Ti6SiN4 [P63/mmc] by ML-r2SCAN -> intraband plasma energy at the r2SCAN level 2.91 eV
ScRuAl3 [Pm-3m] by ML-r2SCAN -> Drude plasma frequency 3.28 eV
Zr2CrZn16 [R3m] by ML-r2SCAN -> Drude plasma frequency 2.97 eV
In2TcAu3Ga4 [P-4m2] by ML-r2SCAN -> Drude plasma frequency 4.22 eV
CaSn2S4 [Cmmm] by ML-r2SCAN+rVV10 -> Drude plasma frequency 3.73 eV
BaCa3Al4Ag4Sn8 [P1] by ML-r2SCAN -> Drude plasma frequency 2.63 eV
Sc2ZrFe4Si4 [Immm] by ML-r2SCAN -> Drude plasma frequency 1.68 eV
ZnAuTi2 [P6_3/mmc] by ML-r2SCAN -> Drude plasma frequency 3.29 eV
K4IrAsCl12 [P4/mmm] by ML-r2SCAN+rVV10 -> Drude plasma frequency 0.93 eV
IrPd3Rh3Au2S12 [Cmcm] by ML-r2SCAN -> Drude plasma frequency 1.55 eV
TbPdSb2 [P4/nmm] by ML-r2SCAN -> Drude plasma frequency 4.32 eV
La6SbN2P3 [C2/m] by ML-r2SCAN -> Drude plasma frequency 0.52 eV